{"formula": "Ba₃Cu₂Zn₄", "sg": "#187", "xc": "ML-DFT-PBEsol", "predicted band gap [eV]": 0.00}
{"formula": "Y5Bi4As", "sg": "I4/m", "xc": "ML-r²SCAN+rVV10", "predicted band gap [eV]": 0.00}
{"formula": "AlC₄Hf₃InNb₃", "sg": "#194", "xc": "ML-DFT-r2SCAN", "predicted band gap [eV]": 0.00}
{"formula": "AgF₃Pb", "sg": "#36", "xc": "ML-r²SCAN+rVV10", "predicted band gap [eV]": 2.92}
{"formula": "In7Hf6", "sg": "R-3m", "xc": "ML-DFT-r2SCAN", "predicted band gap [eV]": 0.00}
{"formula": "BiGeSe4", "sg": "P63/mmc", "xc": "ML-r²SCAN+rVV10", "predicted band gap [eV]": 0.00}
{"formula": "PSb₂U₃", "sg": "#15", "xc": "ML-r²SCAN+rVV10", "predicted band gap [eV]": 0.00}
{"formula": "YSc5Mg6", "sg": "Immm", "xc": "ML-DFT-r2SCAN", "predicted band gap [eV]": 0.00}
{"formula": "Al₄IrSr", "sg": "#51", "xc": "ML-DFT-r2SCAN", "predicted band gap [eV]": 0.00}
{"formula": "BiCl₄F₂KNa₂", "sg": "#5", "xc": "ML-r²SCAN+rVV10", "predicted band gap [eV]": 4.46}
{"formula": "Y2CuNb3Ge4", "sg": "P-4m2", "xc": "ML-DFT-r2SCAN", "predicted band gap [eV]": 0.00}
{"formula": "AgNdSe₄Te₄Zn₆", "sg": "#111", "xc": "ML-r²SCAN+rVV10", "remark": "4f levels left out", "predicted band gap [eV]": 1.24}